ML-r2SCAN+rVV10 with HSE06 band edges predicts that single-layer PtS$_{2}$ supported on AuIn$_{2}$ (111) (remark: this method failed a lab check) has an electron barrier of 0.81 eV.
ML-r2SCAN+rVV10 gives the (110) facet of C$_{5}$H$_{6}$ClNO$_{5}$ (P$\bar{1}$, no. 2) an ionization energy of 6.78 eV.
ML-r2SCAN, quasi-harmonic to first order gives the rubidium aluminum selenide RbAlSe$_{2}$ (I4/mcm, no. 140) a mean linear thermal expansion at 300 K by r2SCAN of 25.3 10⁻⁶/K.
ML-r2SCAN+rVV10 gives amorphous 58HfO$_{2}$·28.4ZrO$_{2}$·13.6La$_{2}$O$_{3}$ (remark: a learned potential made the glass) a Young's modulus of 123 GPa.
ML-r2SCAN+rVV10 with HSE06 band edges predicts that Te on Ga's site in Ga2SnTe (I-42d) (remark: further charges may be stable) has a transition level above valence band (0/-1) of 0.32 eV.
ML-r2SCAN+rVV10 with HSE06 band edges gives tetragonal Sr$_{4}$As$_{2}$O (001) covered by cubic Laves phase PrMg$_{2}$ (100) (remark: this method failed a lab check; 4f levels left out) an electron barrier of 0.16 eV.
ML-RPBE gives the (100) facet of hafnium niobium nitride Hf$_{2}$NbN$_{4}$ (Fd$\bar{3}$m, no. 227) an adsorption energy of O by RPBE of -0.78 eV.
an ML model of a dielectric-dependent hybrid+SOC predicts that the β-(In$_{0.125}$Ga$_{0.875}$)$_{2}$O$_{3}$/β-Al$_{1.25}$In$_{0.25}$Ga$_{0.5}$O$_{3}$ heterojunction grown on β-Al$_{0.25}$Ga$_{1.75}$O$_{3}$(010) (remark: this method failed a lab check) has a hole barrier from the first layer into the second of 0.11 eV.
ML-r2SCAN+U gives the nickel aluminum oxide Ni$_{2}$Al$_{2}$O$_{5}$ (C2/c, no. 15) an estimated band gap of 3.36 eV.
ML-HSE06 gives MgCo2Mn4O12 (C2) an estimated band gap of 3.31 eV.
ML-r2SCAN with hybrid band edges gives amorphous Sc0.6Ta0.4O1.9 on monolayer MoS2 (remark: a learned potential made the glass; this method failed a lab check) an electron barrier of 1.93 eV.
ML-r2SCAN+U gives Na$_{2}$CrSi$_{4}$IrO$_{12}$ (C2/c, no. 15) (remark: without LO-TO splitting) a top optical phonon of 1107 cm-1.
ML-r2SCAN+rVV10 predicts that amorphous Ga$_{8}$Sb$_{12}$Se$_{80}$ (remark: a learned potential made the glass) has a formation energy of -0.11 eV/atom.
ML-r2SCAN+rVV10 predicts that a MgCu2-type ScNi$_{2}$ (111)/hexagonal Pd$_{2}$Ge (11$\bar{2}$1) stack (remark: this method failed a lab check) has a work of separation of 3.60 J/m².
ML-r2SCAN gives a-ZrO$_{2}$ with an Os$_{3}$Ta overlayer (remark: a learned potential made the glass; this method failed a lab check) an effective work function of 4.29 eV.
ML-HSE06 predicts that the indium tantalum sulfide InTaS$_{4}$ (P321, no. 150) has an electronic permittivity of 8.01.
ML-r2SCAN+rVV10 predicts that amorphous 58.7La$_{2}$O$_{3}$·41.3SiO$_{2}$ (remark: a learned potential made the glass) has a Young's modulus of 78 GPa.
ML-r2SCAN gives ZrBRhZn (F$\bar{4}$3m, no. 216) an energy of formation of -0.53 eV/atom.
ML-r2SCAN+rVV10 gives a rhombohedral Al$_{2}$O$_{3}$ (01$\bar{1}$2)/hexagonal MoSe$_{2}$ (0001) stack (remark: this method failed a lab check) a work of separation of 0.44 J/m².
ML-HSE06 with spin-orbit coupling where it matters, over all directions gives the bismuth lutetium oxide BiLuO$_{3}$ (Pna2$_{1}$, no. 33) a mean electron mass of 1.11 m_e.
ML-r2SCAN predicts that amorphous Dy44Al28Si28 oxide (remark: a learned potential made the glass) has a formation energy of -3.21 eV/atom.
ML-r2SCAN gives La4MnOS6 (Cm) (remark: without LO-TO splitting) a top optical phonon of 384 cm-1.
ML-r2SCAN predicts that Yb2Re2O7 (Fd-3m) has an estimated band gap of 0.00 eV.
ML-r2SCAN+rVV10 gives the Zr-Bi-Au compound Zr$_{2}$BiAu (R3m, no. 160) an energy of formation of -0.47 eV/atom.
ML-HSE06 predicts that the zirconium tin chloride ZrSnCl$_{6}$ (P$\bar{3}$1c, no. 163) has an estimated band gap of 3.54 eV.
ML-r2SCAN predicts that Na3In2Os5Pt8Pb2 (P4/mmm) has a bulk modulus of 92 GPa.
ML-r2SCAN+D3 gives amorphous Si40Te47Se13 (remark: a learned potential made the glass) a formation energy of -0.06 eV/atom.
ML-DD-RSH-CAM predicts that a Pd dopant on a Dy site in dysprosium sesquioxide (P$\bar{3}$m1, no. 164) (remark: further charges may be stable; 4f levels left out) has a transition level above valence band (0/-1) of 2.60 eV.
ML-r2SCAN gives amorphous 66.2SnO$_{2}$·21.7In$_{2}$O$_{3}$·5.7Al$_{2}$O$_{3}$·6.4MgO (remark: a learned potential made the glass) a static dielectric constant of 14.6.
ML-r2SCAN+rVV10 gives amorphous W$_{0.57}$Si$_{0.43}$O$_{2.032}$N$_{0.359}$ (remark: a learned potential made the glass) a formation energy of -2.27 eV/atom.
ML-r2SCAN+rVV10 predicts that AuTlI$_{2}$Br$_{6}$ (P$\bar{1}$, no. 2) has an energy of formation of -0.31 eV/atom.
ML-r2SCAN predicts that the Ba-Sr-Ca-Mg compound Ba$_{6}$Sr$_{9}$CaMg$_{6}$ (P$\bar{6}$2m, no. 189) has an energy of formation of 0.01 eV/atom.